Calculated results with some random noise added

We ran approximate HSE06 on substitutional Al on the Hf sublattice paired with a N_O substitution in monoclinic HfO2 in P21/c (remark: Al_Hf–N_O(+4) has rearranged away from the named sites) and found that its binding energy (positive if they attract) (Al_Hf(0) + N_O(+4) → Al_Hf–N_O(+4)) is 3.14 eV.